Predictions of a model fitted to DFT for known or invented materials.

With ML-r2SCAN with spin–orbit coupling, we obtain for monoclinic C₁₁H₁₅Hf₃O₃ (space group P2₁) a r2SCAN gap with SOC of 2.64 eV. With ML-r2SCAN with spin–orbit coupling, we obtain for orthorhombic ordered Ba₀.₂₅Sr₀.₅Ca₀.₂₅Se (space group Cmcm) a k-linear conduction-band spin-splitting coefficient of 0.0000 eV Å. Calculations on an Al_Ge center in tetragonal Sc₂CdAg₃GeTe₅ (space group P4/m) (in the growth limit that most favours this defect) with ML-r2SCAN+rVV10 with HSE06 band edges (remark: further charges may be stable) yield an energy of formation for net charge -1 with the electron chemical potential at the VBM of 1.64 eV. With ML-r2SCAN, we obtain for cubic SrBaPdZn (space group F4̄3m) an imaginary dielectric function ε2(633 nm) of 9.2. With ML-r2SCAN, we obtain for tetragonal Sc₂AlZrN (space group P4/mmm) a minimum Drude plasma frequency over polarization directions of 3.70 eV. Calculations on RbMnSb (space group P4/nmm) with ML-r2SCAN+rVV10 shifted to the HSE06 gap yield a n (E ∥ c, λ = 589 nm) of 3.20. With ML-r2SCAN, we obtain for tetragonal SrCeIr₄Ge₄ (space group P4/mmm) a R at λ = 450 nm of 41.7 %. With ML-r2SCAN+U, we obtain for monoclinic FeMn₂O₂(AsO₄) (space group C2/c) a maximum spin moment within an atomic sphere of 4.12 μB. Calculations on monoclinic SrY₄Se₅ (space group C2/m) with ML-r2SCAN+rVV10 yield a minimum Drude plasma frequency over polarization directions of 2.79 eV. With ML-r2SCANh, we obtain for orthorhombic BeZn₇Sn₁₆O₄₀ (space group Fmm2) a calculated density of 6.52 g/cm3. Calculations on orthorhombic CsRbAgCl₃ (space group Cmcm) with ML-r2SCAN+rVV10 shifted to the HSE06 gap yield an estimated excess of the optical onset over the energy gap of 0.152 eV. Calculations on rhombohedral CaIr₃P₇ (space group R3̄c) with ML-r2SCAN yield a calculated density of 7.86 g/cm3.